Gd10Ni5Te8O12 (space group P63/m) by ML-r²SCAN + spin-orbit coupling => valence-band spin-splitting coefficient α 0.0000 eV Å
Pr2Co(SO4)2(TeO3)2 (space group P-1) by ML-r²SCAN+U and HSE06 => electronic polarizability 30.1 Å³ per formula unit